Machine-learning estimates, not calculations

[estimated r2SCAN meta-GGA] HfO2 (Pca21), Mn migration by the interstitial mechanism, polar orthorhombic, charge +4: migration barrier = 2.91 eV
[ML-predicted HSE06 hybrid DFT] C (Fd3̄m), nearest-neighbor Beᵢ–S_C pair: binding energy (positive if they attract) (S_C(0) + Be_i(0) → S_C–Be_i(0)) = 1.63 eV
[ML-estimated HSE06 hybrid DFT] Sc2O3 (Ia-3), Ge migration by the interstitial mechanism, bixbyite, charge +2: migration barrier = 1.72 eV
[surrogate HSE06 hybrid DFT] B4 ZnO, nearest-neighbor Crᵢ–Li_Zn pair: binding energy (positive if they attract) (between neutral defects) = 3.32 eV